Crystal  Space group  Method  Reflectivity at 633 nm [%]
CaSn3Ga2  P63/mmc  ML-r2SCAN  71
SrLaCu2Au4  P-4m2  ML-r2SCAN  59
strontium magnesium nickel carbide Sr₂Mg₂Ni₉C₈  Cm  ML-r2SCAN  46
cuprous phosphate  I4̄2m  ML-r2SCAN  13
lanthanum palladium indium germanide La₃Pd₂In₃Ge  P6̄2m  ML-r2SCAN  56
intermetallic V₆Mn₅Co  Immm  ML-r2SCAN  51
intermetallic Y₂PdCuNb₄  Amm2  ML-r2SCAN  61
intermetallic V₆FeIr₃Au₃  I4/mcm  ML-r2SCAN  61
Ca₃Ho₄Hf₃Mg₄₂Al₆  P3̄m1  ML-r2SCAN  72
ordered Sr₀.₅Ca₁.₅ZrScAs₄  Pm  ML-r2SCAN  41
Ca16Al4GaSi  P-4m2  ML-r2SCAN  61
Sr3HfPt8  P3m1  ML-r2SCAN  55